Estimates for ideal, clean interfaces

Within ML-r2SCAN+rVV10, a hexagonal Sc5Ge3(10-11)/tetragonal CuAl2(101) stack is found to have a W_sep of 2.59 J/m². Within ML-r2SCAN+rVV10, a cubic V3Sb(110)/cubic LaSn3(110) stack is found to have a W_sep of 3.72 J/m². Within ML-r2SCAN+rVV10, P3121 AlPO4(0001) on P63/mmc Na3P(10-10) is found to have a W_sep of 1.99 J/m². a cubic ErSb(100)/TiSi2(001) (Cmcm) stack was studied in ML-r2SCAN+rVV10, where its W_sep equals 1.33 J/m². a tetragonal MoO2(001)/bcc Na(111) stack was studied in ML-r2SCAN+rVV10, where its W_sep equals 1.36 J/m². Within ML-r2SCAN+rVV10, a hexagonal Cr2AlC(10-10)/α-Pt2Si(112) stack is found to have a W_sep of 2.19 J/m². a monoclinic Pt3Si(11-1)/tetragonal VNi3(112) stack was studied in ML-r2SCAN+rVV10, where its W_sep equals 4.42 J/m². Pm-3m HoMg(110) on Pm-3m TmIn3(110) was studied in ML-r2SCAN+rVV10, where its W_sep equals 2.13 J/m². a cubic Mg2Sn(111)/hexagonal BaAgSb(0001) stack was studied in ML-r2SCAN+rVV10, where its W_sep equals 0.89 J/m². a cubic Pd3Sn(100)/cubic Ir(100) stack was studied in ML-r2SCAN+rVV10, where its W_sep equals 4.25 J/m². an orthorhombic Ag3Sn(100)/orthorhombic Rb2PtS2(001) stack was studied in ML-r2SCAN+rVV10 (remark: this method failed a lab check: work of separation), where its W_sep equals 0.41 J/m². Pm-3m RbCaF3(100) on Pmc21 AlInN2(100) [wurtzite (11-20)] was studied in ML-r2SCAN+rVV10, where its W_sep equals 1.33 J/m². Within ML-r2SCAN+rVV10, a CsCl-type TbZn(110)/hexagonal NbN(10-12) stack is found to have a W_sep of 3.74 J/m². Within ML-r2SCAN+rVV10, a rhombohedral Pd20Te7(11-20)/cubic CaF2(111) stack (remark: this method failed a lab check: work of separation) is found to have a W_sep of 0.36 J/m². Within ML-r2SCAN+rVV10, a cubic BaMoO3(100)/cubic SrO(100) stack (remark: this method failed a lab check: work of separation) is found to have a W_sep of 1.53 J/m². a half-Heusler NbFeSb(110)/post-perovskite CaPtO3(110) stack was studied in ML-r2SCAN+rVV10, where its W_sep equals 3.43 J/m². Within ML-r2SCAN+rVV10, a trigonal Sc2C(0001)/orthorhombic ScGe2(010) stack is found to have a W_sep of 3.35 J/m². Within ML-r2SCAN+rVV10, Pm-3m HoTl(100) on P63/mmc Ti(10-10) is found to have a W_sep of 3.16 J/m². a tetragonal MoSi2(001)/orthorhombic HfSi(210) stack was studied in ML-r2SCAN+rVV10, where its W_sep equals 2.7 J/m². Within ML-r2SCAN+rVV10, a cubic CoAl2O4(100)/tetragonal Zn3P2(001) stack is found to have a W_sep of 1.26 J/m². Within ML-r2SCAN+rVV10, Pm-3m YbHg(110) on Pm-3m VIr3(100) is found to have a W_sep of 3.44 J/m². Within ML-r2SCAN+rVV10, a cubic Fe(110)/δ-Ni2Si(100) stack is found to have a W_sep of 4.31 J/m². Within ML-r2SCAN+rVV10, a rhombohedral SrSn2As2(0001)/trigonal TiTe2(0001) stack is found to have a W_sep of 0.37 J/m². Within ML-r2SCAN+rVV10, a trigonal Ag2F(01-11)/fcc Pd(110) stack is found to have a W_sep of 2.15 J/m².